# Learned estimates of DFT results for known or invented materials (not first-principles results)

RaP₂O₆(011) surface (P2₁2₁2₁, no. 19), from the bulk band edges
functional: ML-HSE
ionization energy: 7.69 eV